However they are worded, all statements below give machine-learned estimates of the named method's results, not calculations or measurements. Some random noise has been added.

Question: For the (Cu(Ge)–Zn(i)) defect complex in zinc-blende Si0.5Ge0.5 (F-43m, ordered alloy), what is the binding energy (positive if they attract) (between neutral defects) in estimated HSE06? Answer: 2.11 eV.
Density functional theory with estimated HSE06 puts the attachment energy (one extra neutral interstitial joining a neutral cluster, positive if bound) for the complex formed when Nb at an interstitial site joins the vacancy-centred B2V cluster in diamond cubic Si at about 3.8 eV.
The binding energy (positive if they attract) (between neutral defects) obtained with estimated HSE06 for a substitutional cadmium impurity at the germanium site neighboring the chromium interstitial in zincblende SiGe (F4̄3m, No. 216, an ordered alloy) is 2.16 eV.
With estimated HSE06, the neutral-interstitial binding energy for the C3V complex in α-germanium with W at an interstitial site attached is 5.27 eV.
With the estimated HSE06 functional, the trap binding energy (last interstitial only, all species neutral, positive if trapped) for a monovacancy with four C substituted in its first shell in diamond cubic Si with one F atom in an interstitial position attached works out to 1.5 eV.
Modelling an O-on-Ge substitution adjacent to a Co-on-Si substitution (O_Ge–Co_Si) in zinc-blende SiGe (No. 216, atomically ordered alloy) with estimated HSE06, one finds that the binding energy (positive if they attract) (between neutral defects) is 1.9 eV.
Here the pairing energy for neutral pair from neutral constituents (positive = bound) for Li_Ge-Mg_Ge in zinc-blende SiGe (ordered alloy) is given by estimated HSE06 as 1.9 eV.
System: a vacancy of Ge next to Ta on Ge's site in zinc-blende SiGe (F-43m, an ordered alloy); functional: estimated HSE06; association energy (energy cost of separating the pair) for neutral pair from neutral constituents: about 2.8 eV.
Our estimated HSE06 estimate of the binding energy (neutral defects, energy cost of separating the pair) for the Ptᵢ-Co_Si complex in zinc-blende Si₀.₅Ge₀.₅ (F4̄3m, ordered arrangement of the alloy atoms) is about 1.3 eV.
Using estimated HSE06, we find that the binding energy of the complex (energy released on pairing) for neutral pair from neutral constituents for Na on the Ge site complexed with As on the Si site in zinc-blende SiGe (ordered alloy) is 2.2 eV.
The table lists the estimated HSE06 binding energy (positive if they attract) (between neutral defects) for substitutional bismuth neighboring substitutional sulfur in diamond cubic elemental silicon (Fd-3m, No. 227) as 1.1 eV.
Entry for a nearest-neighbor Mn(Si)–Ga(Ge) pair in zincblende SiGe (ordered alloy structure): estimated HSE06 complex binding energy (neutral defects, energy released on pairing) = 0.39 eV.
The interstitial detachment energy (cost of moving the added interstitial far from the cluster, all species neutral) that estimated HSE06 assigns to the Sc_i defect attached to a vacant site bordered by two C in substitutional positions in Si is 5.64 eV.
Note on Si containing one Ni atom in an interstitial position attached to a vacant site bordered by four Mg in substitutional positions (remark: all defects neutral): interstitial-to-cluster binding energy with estimated HSE06 is about 1.6 eV.
The binding energy (positive if they attract) (between neutral defects) obtained with estimated HSE06 for a V_Si-Ru_Ge pair in zinc-blende Si0.5Ge0.5 (ordered arrangement of the alloy atoms) is 1.7 eV.
The estimated HSE06 prediction for the binding energy (positive if they attract) (between neutral defects) of a Bi–Ag defect pair (Bi_Si–Ag_i) in Si (elemental silicon) is 0.1 eV.
The value we adopt for the estimated HSE06 pairing energy (neutral defects, positive = bound) of Nb on Si's site next to interstitial F in diamond cubic Si (Fd-3m) is 2.09 eV.
